Estimates, from a fitted model

# ML-estimated band gap energy [eV]; ML-estimated formation enthalpy [eV/atom]; ML-estimated thermal conductivity [W/(m K)]; ML-estimated static dielectric constant; ML-estimated rigidity modulus [GPa]
Sm$_{0.39}$Y$_{0.61}$H$_3$ | 2.45 -0.63 4.05 19 49
Mn$_{2.91}$Ni$_{0.09}$O$_4$ | 2.00 -2.02 4.02 13 52
tetragonal TbV$_{1.6}$P$_{0.4}$BiO$_8$ (space group #141) | 2.76 -2.59 2.55 20 43
La$_2$CoCrO$_6$ | 0.82 -2.90 2.65 21 61
Sb$_{0.05}$GaAs$_{0.95}$ | 1.24 -0.39 18.6 13 45
WSe$_{1.9}$S$_{0.1}$ | 1.63 -0.64 24.1 12 38
F$_3$NbO$_4$Sn$_3$ | 2.93 -2.27 1.00 44 20
Be2GeS4 | 3.13 -0.89 7.1 8 38
Mg$_4$MnO$_5$ | 4.65 -2.88 10.1 11 110
Cd$_{12}$Ge$_{17}$(Al$_4$O$_{29}$)$_2$ | 4.30 -2.14 3.23 11 62
Al$_{0.97}$AgGa$_{0.03}$O$_2$ | 3.21 -2.21 7.4 10 66
CaVCCl$_3$ | 2.51 -1.59 1.99 6.7 18
BaNb$_2$HIBr$_{10}$ | 1.65 -1.23 0.498 7.9 7.1
BaHf0.4Zr0.6N2 | 1.95 -1.52 3.15 30 46
Ag2CdGe0.02Sn0.98Se3S | 1.32 -0.38 0.54 11 13
K2Hg3Te4 | 1.48 -0.54 0.384 15 9
Cu1.7664Co0.1536O0.9N0.18 | 1.93 -0.49 1.72 10 25
NaInO1.95Te0.05 | 3.56 -1.90 4.85 11 55
LaCs5O4 | 2.85 -1.88 0.79 14 10
HoTeBr | 2.07 -1.80 1.72 11 15
Cs0.2Pd0.8PbF4 | 2.82 -2.11 1.09 10 16
Cs$_2$Ga$_{0.6}$Fe$_{1.4}$B$_2$O$_7$ | 2.44 -2.25 2.44 9 28
Sr₁.₉₈Ba₀.₀₂CuTeO₆ | 2.71 -2.16 2.78 14 52
CeV$_2$Bi$_{0.97}$Sb$_{0.03}$O$_8$ | 1.69 -2.59 1.69 23 39
Li3BiS4 | 1.84 -0.91 2.19 12 13
KSi2N3 | 5.27 -1.22 18.1 9 110
Y$_3$Mg$_2$Sb$_3$Te$_{14}$ | 0.48 -0.77 0.73 33 20
monoclinic BiSiIr (space group #9) | 0.37 -0.30 7.1 27 64
AgYSeS | 2.16 -1.49 0.93 15 23
Mg$_3$Nb$_2$Co$_{0.96}$Cu$_{0.04}$O$_9$ | 2.73 -2.81 2.63 15 77
ZnCu$_2$Si$_{0.43}$Sn$_{0.57}$Te$_4$ | 0.92 -0.28 2.49 13 22
Cr$_2$HgTeSe$_6$ | 0.75 -0.42 0.83 20 18